Machine-learning estimates for possibly hypothetical materials.

crystal  space group  case  functional  remark  result
ZrZnPd8Pt27Rh3  Cmmm  -  ML-r2SCAN meta-GGA  -  states at the Fermi level 1.24 per eV per atom
Cu₄Y₃P₄  Immm, No. 71  -  ML-r2SCAN meta-GGA  -  reflectance (650 nm) 42.2 %
WSrBa₂O₆  C2/m, No. 12  H at an interstitial site, in the growth that favours it most  ML-r²SCAN with HSE06 band edges  further charges may be stable  formation energy with Fermi level at valence band top (charge +1) -2.06 eV
GaCoNSe  P3m1  -  ML-r²SCAN+rVV10  -  Debye temperature 352 K
Ni₉Co₉Ca₄Sr₂  P1̄, No. 2  -  ML-r2SCAN meta-GGA  -  states at the Fermi level 0.643 per eV per atom
Tc₆Rb₄S₁₃  C2/c, No. 15  S monovacancy  ML-DD-RSH-CAM  further charges may be stable  transition level below conduction band (0/-1) 0.47 eV
Ni₈YBa₃  R3m, No. 160  -  ML-r2SCAN meta-GGA  -  largest atomic moment 0.243 μB
IrMgCa₄  C2/c, No. 15  -  ML-r2SCAN meta-GGA  -  elastic constant (C44) 15.3 GPa